Approximate values from a learned model for possibly hypothetical materials (not simulated directly).

According to ML-r2SCAN, TlSiTeHO (C2) has an estimated V(∂Eg^dir/∂V) of 0.91 eV.
At the ML-r2SCAN level, cubic MgAgAu2 intermetallic (Fm-3m) shows a magnetization M of 0.000 μB per atom.
According to ML-r2SCAN+rVV10, monoclinic BaPd2TaSb (barium palladium tantalum antimonide) (P2_1/m) has a mean atomic volume of 23.8 Å3/atom.
At the ML-r2SCAN level, monoclinic NiRhB (nickel rhodium boride) (C2/m) shows an elastic modulus of 198 GPa.
According to ML-r2SCAN, monoclinic Ge8Rb16N2O6S (C2/c) has a bandgap (r2SCAN, SOC not included) of 1.10 eV.
At the ML-r2SCAN level, Mg4FeCu (P4/mmm) shows a mean sound velocity vm of 3.54 km s⁻¹.
At the ML-r2SCAN level, tetragonal Hf3P2 (hafnium phosphide) (P4/mbm) shows an imaginary dielectric function ε2 (interband only) at 3 eV of 12.6.
At the ML-r2SCAN+rVV10 level, monoclinic H18WC6S6N4 (C2) shows an estimated smallest valence-to-conduction band separation at the same k-point of 2.18 eV.
According to ML-r2SCAN, rhombohedral Zn2In2O5 (zinc indium oxide) (R3m) has an E_ZPE of 58.2 meV per atom.
According to ML-r2SCAN with HSE06's shift, amorphous Cr54Y38Si8 oxide (remark: a learned potential made the glass; this method failed a lab check) has a refractive index (633 nm) of 1.976.
At the ML-r2SCAN level, cubic PdGaCuZn intermetallic (F-43m) shows a R(450 nm) of 38.3 %.
According to ML-r2SCAN, Ag15As14O42 (P-1) has a mean atomic volume of 13.7 Å3/atom.
At the ML-r2SCAN level, tetragonal HfFe3Co4 intermetallic (P4/mmm) shows a R(650 nm) of 56.5 %.
At the ML-r2SCAN level, rhombohedral BaPdAs2 (barium palladium arsenide) (R-3m) shows an optical dielectric constant (imaginary part, 633 nm) of 12.2.
At the ML-PBEsol level, orthorhombic MgSc2O4 (magnesium scandium oxide) (Cmm2) shows a density of 3.84 g/cm^3.
According to ML-DD-RSH-CAM, Te_As in orthorhombic Ba2SrAs4 (barium strontium arsenide) (Fdd2) (remark: further charges may be stable) has an E_CBM - E(0/+1) of 0.61 eV.
According to ML-r2SCAN, tetragonal AcBiOS2 (P4/nmm) has an effective hole mass for density of states calculations of 2.01 m_e.
According to ML-r2SCAN, orthorhombic Ba7La2Sn33Pt24 intermetallic (Pnma) has a solar absorptance of an opaque sample of 45.2 %.
According to ML-r2SCAN+rVV10, orthorhombic PbC2O4·2H2O (Pnma) has a density of 4.04 g/cm^3.
At the ML-r2SCAN+rVV10 with HSE06 band edges level, ThNi2(0001) on top of MoO3(100) (remark: this method failed a lab check) shows a p-type Schottky barrier of 3.14 eV.
At the ML-r2SCAN level, monoclinic Ge2WO5 (C2) (T/K = 300) shows an isochoric heat capacity Cv of 2.12 MJ/(m³ K).
According to ML-r2SCAN+U, HgTa2O6 (Pbcn) (at 300 K) has an anharmonic phonon line width in % of frequency (heat-capacity-weighted average) of 2.53.
According to ML-r2SCAN shifted to the HSE06 gap, LiHf2(PO4)3 (P-421m) has an Abbe coefficient of 63.
At the ML-r2SCAN+SOC level, monoclinic K2SnTe3 (potassium tin telluride) (P2_1/c) shows a SOC-induced conduction-band spin splitting of 0.0 meV.